At the ML-r2SCAN meta-GGA level, amorphous Al17B11Co72 (remark: a learned potential made the glass) shows an energy of formation from the elements of -0.05 eV per atom.